Properties predicted by machine learning for possibly hypothetical materials (not calculations)

Calculations on Na2LiP in P63/mmc (at 300 K) with ML-r2SCAN+rVV10 yield a thermal diffusivity due to phonons of 1.42 mm²/s.

Calculations on AgInThSe4 in Imma (at 300 K) with ML-r2SCAN+rVV10 yield a thermal diffusivity due to phonons of 0.76 mm²/s.

With ML-DFT-r2SCAN, we obtain for orthorhombic KBO4H4 in Pbca (temp. 300 K) a thermal diffusivity due to phonons of 0.65 mm²/s.

With ML-r2SCAN+rVV10, we obtain for tetragonal ordered Rb1.5Cs0.5S in P-4m2 (temp. 300 K) a thermal diffusivity due to phonons of 1.45 mm²/s.

With ML-DFT-r2SCAN, we obtain for monoclinic CuBa2TeO6 in P21/c (temp. 300 K) a thermal diffusivity due to phonons of 0.75 mm²/s.

With ML-DFT-r2SCAN, we obtain for rhombohedral Rb2CdSe2O6 in R-3m (temp. 300 K) a thermal diffusivity due to phonons of 0.71 mm²/s.

With ML-r2SCAN+rVV10, we obtain for monoclinic InHgBa2TeSe3 in Cm (temp. 300 K) a thermal diffusivity due to phonons of 0.47 mm²/s.

Calculations on triclinic CuCo6Nb2Ba8O21 in P1 (temp. 300 K) with ML-r2SCAN+U yield a thermal diffusivity due to phonons of 0.80 mm²/s.

Calculations on hexagonal MgLiP in P63/mmc (temp. 300 K) with ML-DFT-r2SCAN yield a thermal diffusivity due to phonons of 1.96 mm²/s.

With ML-DFT-r2SCAN, we obtain for Ac2LaB3O9 in P-1 (at 300 K) a thermal diffusivity due to phonons of 0.83 mm²/s.

Calculations on monoclinic Bi2Mg2O5 in P21/m (temp. 300 K) with ML-DFT-r2SCAN yield a thermal diffusivity due to phonons of 1.76 mm²/s.

With ML-DFT-r2SCAN, we obtain for LiVAs6O12 in Amm2 (at 300 K) a thermal diffusivity due to phonons of 0.77 mm²/s.

Calculations on cubic LaSi3Cr4O12 in Im-3 (temp. 300 K) with ML-r2SCAN+U yield a thermal diffusivity due to phonons of 3.77 mm²/s.

With ML-r2SCAN+rVV10, we obtain for rhombohedral GaCd3AgS5 in R3m (temp. 300 K) a thermal diffusivity due to phonons of 1.04 mm²/s.

Calculations on monoclinic ThCu2Ba2Te5 in C2/m (temp. 300 K) with ML-r2SCAN+rVV10 yield a thermal diffusivity due to phonons of 1.13 mm²/s.

With ML-r2SCAN+U, we obtain for LaCo3Sb4O12 in Im-3 (at 300 K) a thermal diffusivity due to phonons of 1.02 mm²/s.

Calculations on monoclinic U5Mg2Ca3Sr10O30 in P21/c (temp. 300 K) with ML-DFT-r2SCAN yield a thermal diffusivity due to phonons of 0.87 mm²/s.

Calculations on Rb3AlO3 in P21/c (at 300 K) with ML-r2SCAN+U yield a thermal diffusivity due to phonons of 0.45 mm²/s.

Calculations on rhombohedral RhPrCu2O6 in R-3 (temp. 300 K) with ML-r2SCAN+U yield a thermal diffusivity due to phonons of 1.26 mm²/s.

With ML-r2SCAN+U, we obtain for monoclinic InRuP2O8 in C2/m (temp. 300 K) a thermal diffusivity due to phonons of 3.89 mm²/s.

With ML-DFT-r2SCAN, we obtain for monoclinic RhCd2SbO6 in P21/c (temp. 300 K) a thermal diffusivity due to phonons of 1.60 mm²/s.

Calculations on orthorhombic AgBSeS in I212121 (temp. 300 K) with ML-DFT-r2SCAN yield a thermal diffusivity due to phonons of 0.51 mm²/s.

With ML-DFT-r2SCAN, we obtain for trigonal WNb12Ta8O53 in P-3 (temp. 300 K) a thermal diffusivity due to phonons of 1.23 mm²/s.

With ML-DFT-r2SCAN, we obtain for AuAlN2 in P-4m2 (at 300 K) a thermal diffusivity due to phonons of 22.3 mm²/s.

Calculations on monoclinic Co4YbO8 in C2/m (temp. 300 K) with ML-r2SCAN+U yield a thermal diffusivity due to phonons of 9.5 mm²/s.

With ML-DFT-r2SCAN, we obtain for tetragonal PbZnAg2S4 in I-4 (temp. 300 K) a thermal diffusivity due to phonons of 0.49 mm²/s.

Calculations on Al2VF9 in P4/n (at 300 K) with ML-r2SCAN+U yield a thermal diffusivity due to phonons of 2.94 mm²/s.

Calculations on rhombohedral CaLi3GeN3 in R-3 (temp. 300 K) with ML-DFT-r2SCAN yield a thermal diffusivity due to phonons of 2.27 mm²/s.

Calculations on cubic Li4Be3P3O12I in P-43n (temp. 300 K) with ML-DFT-r2SCAN yield a thermal diffusivity due to phonons of 3.9 mm²/s.

With ML-r2SCAN+U, we obtain for triclinic RaFeS2O8 in P-1 (temp. 300 K) a thermal diffusivity due to phonons of 0.68 mm²/s.

With ML-r2SCAN+U, we obtain for triclinic NiBaP2O7 in P-1 (temp. 300 K) a thermal diffusivity due to phonons of 1.06 mm²/s.

Calculations on ScIn3Cr4O12 in Im-3 (at 300 K) with ML-r2SCAN+U yield a thermal diffusivity due to phonons of 1.24 mm²/s.